## Tb4NiSe4 (I4/m, tetragonal)
ML-r2SCAN results
incompressibility: 70 GPa

## crystalline HfNbC2–a-ZrO2 interface
ML-r2SCAN results
remark: a learned potential made the glass; this method failed a lab check
effective work function of the metal on the dielectric: 3.93 eV